Estimated by a model fitted to DFT

{"compound": "TiRu (110) [Pm-3m]/AgAlTe2 (110) [I-42d] stack", "method": "ML-estimated r2SCAN+rVV10", "remark": "this method failed a lab check: work of separation", "interface separation energy [J m-2]": 2.23}
{"compound": "P63/mmc Mg(0001) on Pm-3n Nb3Au(110)", "method": "ML-estimated r2SCAN+rVV10", "interface separation energy [J m-2]": 2.68}
{"compound": "Cu2GeTe3 (010) [Imm2]/Ti2GaN (10-10) [P6_3/mmc] stack", "method": "ML-estimated r2SCAN+rVV10", "interface separation energy [J m-2]": 1.18}
{"compound": "Pnma Ir2Si(010) on Fm-3m BaF2(110)", "method": "ML-estimated r2SCAN+rVV10", "remark": "this method failed a lab check: work of separation", "interface separation energy [J m-2]": 0.53}
{"compound": "I4/m Nb4N5(100) on P63/mmc Tl(10-11)", "method": "ML-estimated r2SCAN+rVV10", "interface separation energy [J m-2]": 1.12}
{"compound": "HfSi2 (001) [Cmcm]/HoTl (110) [Pm-3m] stack", "method": "ML-estimated r2SCAN+rVV10", "interface separation energy [J m-2]": 2.28}
{"compound": "SrAg5 (11-21) [P6/mmm]/ZnSnF6 (01-12) [R-3] stack", "method": "ML-estimated r2SCAN+rVV10", "remark": "this method failed a lab check: work of separation", "interface separation energy [J m-2]": 0.97}
{"compound": "R-3m Ti5Al2C3(0001) on Cmcm KCuO2(010)", "method": "ML-estimated r2SCAN+rVV10", "remark": "this method failed a lab check: work of separation", "interface separation energy [J m-2]": 0.45}
{"compound": "TiAl3 (112) [I4/mmm]/WC (11-20) [P-6m2] stack", "method": "ML-estimated r2SCAN+rVV10", "interface separation energy [J m-2]": 4.38}
{"compound": "Fm-3m HoS(100) on P-3m1 Co2AlSi2(01-11)", "method": "ML-estimated r2SCAN+rVV10", "interface separation energy [J m-2]": 1.78}
{"compound": "P63/mmc Ti2GaC(10-10) on Pnma Co2Si(101)", "method": "ML-estimated r2SCAN+rVV10", "interface separation energy [J m-2]": 3.06}
{"compound": "NbB2 (11-20) [P6/mmm]/WSi2 (001) [I4/mmm] stack", "method": "ML-estimated r2SCAN+rVV10", "interface separation energy [J m-2]": 3.64}
{"compound": "ScPt3 (111) [Pm-3m]/Nb4AlC3 (0001) [P6_3/mmc] stack", "method": "ML-estimated r2SCAN+rVV10", "interface separation energy [J m-2]": 4.75}
{"compound": "CoAsS (010) [Pca2_1]/Sb2Se3 (100) [Pnma] stack", "method": "ML-estimated r2SCAN+rVV10", "interface separation energy [J m-2]": 0.46}
{"compound": "TiRu (100) [Pm-3m]/Ag2SeO4 (001) [Fddd] stack", "method": "ML-estimated r2SCAN+rVV10", "remark": "this method failed a lab check: work of separation", "interface separation energy [J m-2]": 5.17}
{"compound": "Pd3Sn (100) [Pm-3m]/ErSb (100) [Fm-3m] stack", "method": "ML-estimated r2SCAN+rVV10", "interface separation energy [J m-2]": 2.53}